Estimates, from a fitted model

DyTiVO6; ML-estimated static dielectric constant ε_s; 11.7
The ML-estimated relative permittivity of Eu2Zr2Mn2P2O19 lies near 12.3.
As for V4SiS8, its ML-estimated static dielectric constant ε_s is 12.5.
Nd3CrO6, ML-estimated relative permittivity: 17 (RT)
The reference value for the ML-estimated zero-frequency dielectric constant of TlCl3 (thallic chloride) is 11.
H8WN2O4 — ML-estimated relative permittivity: 5.3
Does anyone have the ML-estimated static dielectric constant of K2CaV4O12 handy?
It's 9.
Thanks — so Sr2CaGe2O7 has an ML-estimated static relative permittivity of 10.5, right?
Worth remembering: BaCoAs2SeS4 has an ML-estimated low-frequency dielectric constant of 17.